Approximate values from a learned model for real and hypothetical materials.

ML-r2SCAN predicts that KTlO₂ in R3̄m has an estimated dE_g^dir/d ln V of -3.8 eV.

ML-r2SCAN gives BiSbSeS2 in Pnma an estimated dE_g^dir/d ln V of 1.2 eV.

ML-r2SCAN gives calcium tin oxide (CaSnO₃) in P2₁/c an estimated dE_g^dir/d ln V of -7.2 eV.

ML-r²SCAN+U gives AgPbAuF₆ in P3̄1c an estimated dE_g^dir/d ln V of 2.1 eV.

ML-r²SCAN+rVV10 gives Sr₃Ge₂As₄ in C2/c an estimated dE_g^dir/d ln V of 1.8 eV.

ML-r2SCAN predicts that CuNi₂(AsO₄)₂ in P1̄ has an estimated dE_g^dir/d ln V of -0.3 eV.

ML-r²SCAN+rVV10 predicts that C₆H₆CdI₂N₄ in P1̄ has an estimated dE_g^dir/d ln V of 0.7 eV.

ML-r2SCAN gives ZrIrBi in F4̄3m an estimated dE_g^dir/d ln V of -7.8 eV.

ML-r²SCAN+U gives LaCrO4 in I41md an estimated dE_g^dir/d ln V of 0.1 eV.

ML-r2SCAN gives CdSiAg₈Se₄S₉ in C222₁ an estimated dE_g^dir/d ln V of -1.0 eV.

ML-r²SCAN+rVV10 gives Mg2Sn2SbP3 in C2 an estimated dE_g^dir/d ln V of -4.3 eV.